Calculated results with some random noise added

Al on Hf's site next to Y on Hf's site in monoclinic HfO2 (P21/c) was studied in approximate HSE (remark: the host may rearrange around Al_Hf–Y_Hf(0)), where its (2-/0) thermodynamic transition level below the conduction band edge equals 4.53 eV.